Approximate values from a learned model for possibly hypothetical materials (not calculations):

| formula | symmetry | case | theory | remark | result |
|---|---|---|---|---|---|
| potassium hafnium oxynitride glass (K0.62Hf0.38O0.663N0.271) | - | - | ML-r2SCAN+rVV10 | a learned potential made the glass | energy of formation ΔEf -2.2 eV atom⁻¹ |
| amorphous La46Ge20Se34 | - | - | ML-r2SCAN+rVV10 | a learned potential made the glass | density 6.0 g/cm³ |
| tetragonal Cu2GaBSe4 | I-4 | - | ML-r2SCAN | - | εs 11 |
| orthorhombic Ba3Sn2O7 | Ccce | oxygen vacancy diffusion, path: the easiest | ML-r2SCAN on a learned potential's paths | - | migration barrier 0.6 eV |
| tetragonal Ti3Pt4Sb4 | I-42m | - | ML-r2SCAN | - | εs 22 |
| Si0.52S0.28As0.14Ge0.06 glass | - | - | ML-r2SCAN | a learned potential made the glass | static k value 11 |
| Zr2Si on O-terminated diamond(110) | - | - | ML-r2SCAN | - | interface energy -3.4 J/m^2 |
| hexagonal SrPtAs(20-21) surface | P-6m2 | - | ML-r2SCAN+rVV10 | - | work function φ 3.7 eV |
| hexagonal C | P6_3/mmc | dilute substitutional sulfur atom (S_C) | ML-r2SCAN+rVV10 | - | enthalpy of solution from the pure element 2.6 eV |
| triclinic Ta2Ti2AlInC2 | P1 | - | ML-r2SCAN | - | estimated E_gap 0.0 eV |
| C16H10N4 | C2 | Si on H's site | ML-HSE06 | further charges may be stable | (+/0) charge transition level above the VBM 1.3 eV |
| interface of Al0.375Ga0.625As0.375P0.625 with AlP on a (001) GaAs substrate | - | - | ML-HSE06 + SOC | this method failed a lab check | conduction band step from Al0.375Ga0.625As0.375P0.625 to AlP -0.4 eV |
| Ni3Ir/amorphous ZrO2, with 2 interfacial O atoms per nm² | - | - | ML-r2SCAN | a learned potential made the glass; this method failed a lab check | effective work function (EWF) 4.8 eV |
| orthorhombic Sr2PtO4 | Pna2_1 | - | ML-HSE06 | - | clamped-ion dielectric permittivity ε(∞) 4.5 |
| orthorhombic BiMg2O2(PaO4) | Cmcm | - | ML-HSE06 | - | estimated E_gap 4.4 eV |
| In0.875Ga0.125As/In0.25Ga0.75As0.25Sb0.75 on Al0.75Ga0.25Sb(001) | - | - | ML-HSE06 + SOC | this method failed a lab check | conduction band step from In0.875Ga0.125As to In0.25Ga0.75As0.25Sb0.75 0.5 eV |